Bi4 In2 La6 Pd3 in C2/m / ML-r²SCAN+rVV10 / plasma frequency: 1.73 eV
Ca15 Ge1 O12 S4 in I4/m, at 300 kelvin / ML-r²SCAN+rVV10 / isotopically pure lattice thermal conductivity: 4.7 W/(m K)
Er1 P1 Se4 in I41/acd, O_{Se} / ML-HSE06 (remark: further charges may be stable; 4f levels left out) / transition level above valence band (0/-1): 2.19 eV
Pm-3m BaSnO3(100) covered by R3c BiFeO3(11-20) / ML-r²SCAN+rVV10 with HSE06 band edges / valence offset (film less substrate): 0.76 eV
F12 In1 Rb3 Zn4 in Aem2 / ML-r²SCAN+rVV10 / bulk modulus: 75 GPa
Mg1 Se2 Sr1 in P4/nmm, Se_{i}, at the chemical potential limit most favorable to the defect / ML-r²SCAN+rVV10 with HSE06 band edges (remark: further charges may be stable) / formation energy with Fermi level in mid gap: 1.28 eV
Al2 Ga2 Mg3 Sc3 Tc2 in P-3m1 / ML-r2SCAN / bulk modulus: 91 GPa
(1 1 1) Ag3 Ga1 Se4 Sr1 surface in P1 / ML-r²SCAN+rVV10 / surface energy: 0.50 J/m²